Machine-learning estimates, not calculations

film of TiSi2(001) (Cmcm) on hexagonal Pd2Si(10-10) by estimated r²SCAN+rVV10 => work of separation 3.13 J/m²
film of hexagonal LiPd(0001) on hexagonal Zr(0001) by estimated r²SCAN+rVV10 => work of separation 4.18 J/m²
film of orthorhombic ScGe2(021) on hexagonal NiSb(10-11) by estimated r²SCAN+rVV10 => work of separation 2.28 J/m²
film of cubic SrTl(100) on fcc Pd(110) by estimated r²SCAN+rVV10 => work of separation 3.47 J/m²
film of B2 TiTc(111) on hexagonal Nb4AlC3(0001) by estimated r²SCAN+rVV10 => work of separation 4.64 J/m²
Rh(111) on NiGe(011) (MnP structure) by estimated r²SCAN+rVV10 (remark: this method has passed no lab check, and failed one on pairs that react) => work of separation 3.35 J/m²
Fm-3m Ir(100) on I-42d MgSiAs2(001) by estimated r²SCAN+rVV10 (remark: this method failed a lab check: work of separation) => work of separation 3.7 J/m²
Pbam Ru5Si3(100) on Fm-3m Pt(111) by estimated r²SCAN+rVV10 => work of separation 4.34 J/m²
film of cubic ScB12(100) on orthorhombic Bi2GeO5(100) by estimated r²SCAN+rVV10 (remark: this method failed a lab check: work of separation) => work of separation 2.45 J/m²
film of tetragonal RbN3(001) on rhombohedral GeTe(11-20) by estimated r²SCAN+rVV10 => work of separation 0.32 J/m²
film of rhombohedral GaF3(01-12) on layered LiNbO2(0001) by estimated r²SCAN+rVV10 => work of separation 1.15 J/m²
film of tetragonal TiAlN2(001) [rock salt (100)] on cubic ScPt3(100) by estimated r²SCAN+rVV10 => work of separation 4.01 J/m²
I4/mmm NbGa3(101) on I-4 Ti3Ge(110) by estimated r²SCAN+rVV10 => work of separation 3.54 J/m²
Ga(010)/rock salt-type HfC(110) by estimated r²SCAN+rVV10 (remark: this method has passed no lab check, and failed one on pairs that react) => work of separation 3.1 J/m²
film of cubic FeRh(110) on tetragonal CoPt(100) by estimated r²SCAN+rVV10 => work of separation 4.7 J/m²
I4/mmm Pa(101) on P63/mmc ZrNi3(0001) by estimated r²SCAN+rVV10 => work of separation 4.33 J/m²